Estimates, from a fitted model

# ML-estimated lattice constant a [Å]; ML-estimated room-temperature thermal conductivity [W/m·K]; ML-estimated volume per atom [Å³]; ML-estimated melting point [kelvin]; ML-estimated polycrystalline bulk modulus [GPa]
HoIn8.21Cu3.79 (I4/mmm): 9.12 35.1 19.9 953 77
zinc dinitrate (Zn(NO₃)₂) (Pa-3, cubic): 7.90 1.99 11.9 597 30.1
CoCuO₄Sr₂ (Fm-3m, cubic): 4.647 3.27 13.5 1613 103
AgBiTi (P4/nmm, tetragonal): 4.675 1.84 21 1103 72
ordered K₀.₂₅Li₀.₇₅RhO₂ (R-3, rhombohedral): 4.096 5.9 10.5 1556 127
Ca₄CoO₆ (R-3c, rhombohedral): 9.73 2.80 12.3 1873 127
H₄O₆OsRb₂ (I4/mmm, tetragonal): 8.60 1.22 13.6 651 24.3
CsCa₀.₉₈Tm₀.₀₂Cl₂.₁₆Br₀.₈₄ (Pm-3m, cubic): 5.301 0.94 33 1116 23.7